Machine-learning estimates, not calculations

With surrogate HSE06, we obtain for Mg on Hf's site next to interstitial Mn in monoclinic HfO2 an association energy for Mg_Hf(-2) + Mn_i(+2) → Mg_Hf–Mn_i(0) of 1.98 eV.
With estimated HSE06, we obtain for a nearest-neighbor pair of an extra, interstitial hydrogen atom and substitutional sodium on the copper sublattice in cuprite Cu2O a binding energy (positive if they attract) (Na_Cu(0) + H_i(-1) → Na_Cu–H_i(-1)) of 0.24 eV.
Calculations on Ti in interstitial configuration with charge +1 in SiC in P63mc (4H) with ML-predicted r2SCAN yield a migration barrier of 2.89 eV.
With estimated HSE06, we obtain for a nearest-neighbor pair of molybdenum substituting for gallium and substitutional arsenic on the nitrogen sublattice in wurtzite GaN in P63mc a binding energy in the neutral charge state of 0.55 eV.
Calculations on a beryllium interstitial beside iodine in place of one sulfur atom in zinc-blende ZnS with estimated HSE06 yield a binding energy with pair and constituents neutral of 0.41 eV.
With ML-estimated HSE06, we obtain for Mn substituting for Al paired with a N atom at an interstitial site in wurtzite AlN a binding energy of the pair in charge state -4 of -0.81 eV.
Calculations on the nearest-neighbour configuration of the Li_i defect and a single In atom replacing Zr in HfZrO4 in Pc (an ordered alloy) with ML-estimated HSE06 (remark: shallow levels aren't counted) yield a thermodynamic charge transition level (0/-2) from the valence band of 5.33 eV.
With ML-HSE06, we obtain for the first-neighbour pair formed by the F_As substitutional defect and the Be_Ga substitutional defect in CuAu-type InGaAs2 (an ordered alloy) a binding energy (Fermi level at mid-gap) of 0.98 eV.
Calculations on Na on Mo moving with a neighbouring V_Mo in bcc Mo with estimated r2SCAN yield a hopping barrier for long-range diffusion of 1.52 eV.
With ML-predicted r2SCAN, we obtain for the +4 state of W_i in SrTiO3 in I4/mcm (tetragonal) a migration barrier of 2.67 eV.
Calculations on substitutional Ti on the Mg sublattice beside an I atom occupying an O site in periclase (MgO) with surrogate HSE06 (remark: shallow levels aren't counted) yield a (+1/-1) level measured from the valence band maximum of 6.09 eV.
Calculations on N on O's site next to interstitial O in β-Ga2O3 with ML-predicted HSE06 yield an energy gain upon N_O(+3) + O_i(+1) → N_O–O_i(+4) of 1.32 eV.
Calculations on the Ca_In-V_In pair in InGaZnO4 in P2/m (an ordered alloy) with estimated HSE06 (remark: shallow levels aren't counted) yield a thermodynamic charge transition level (-3/-4) from the valence band of 2.09 eV.
With surrogate HSE06, we obtain for fluorine at an oxygen site beside an Ag_Al substitution in θ-Al2O3 in C2/m (remark: shallow levels aren't counted) an energy of the 0/-1 transition below the conduction band bottom of 4.86 eV.
With estimated r2SCAN, we obtain for S_int in charge state +2 in SiGe, ordered as zinc blende (the real alloy is random) a long-range migration barrier of 1.49 eV.
Calculations on the F_O-Mn_Zr complex in monoclinic ZrO2 with ML-HSE06 (remark: shallow levels aren't counted) yield a 0/-1 charge-state transition energy above the VBM of 2.58 eV.
Calculations on C occupying one O site next to the In_Zn substitutional defect in wurtzite ZnO in P63mc with ML-HSE06 (remark: shallow levels aren't counted) yield a transition level above valence band (+5/+3) of 0.04 eV.
Calculations on C on the W site next to a Mn interstitial in 2H-WSe2 in P63/mmc with estimated HSE06 (remark: shallow levels aren't counted) yield a transition level above valence band (+1/0) of 1.18 eV.
Calculations on the interstitial Ba atom [+2] in silicon with ML-estimated r2SCAN yield a migration barrier of 1.37 eV.
With surrogate HSE06, we obtain for S at a Te site beside As on the Te site in ZnTe in F-43m a binding energy for E_F pinned at the valence band's top of 0.23 eV.
With ML-HSE06, we obtain for C on the Ca sublattice paired with the Na interstitial at nearest-neighbour distance in fluorite CaF2 a binding energy of the complex formed via C_Ca(-4) + Na_i(0) → C_Ca–Na_i(-4) of 3.13 eV.
With ML-estimated HSE06, we obtain for a complex of Mg at a site normally held by Sn and N substituting for O at nearest-neighbour separation in rutile SnO2 an energy released by the reaction Mg_Sn(0) + N_O(+4) → Mg_Sn–N_O(+4) of 3.84 eV.
Calculations on Ag on interstitial sites in the +2 charge state in ZrSiO4 (zircon-type) with estimated HSE06 yield a migration barrier of 0.28 eV.
With surrogate HSE06, we obtain for a H interstitial beside La on the Si site in β-Si3N4 a binding energy of the pair in charge state 0 of 1.61 eV.